A fitted model's guesses for known or invented materials (not calculations).

With ML-DFT (r2SCAN), we obtain for a dilute Ge solute in Ta (Im-3m) a dissolution energy from the elemental solute of -0.56 eV.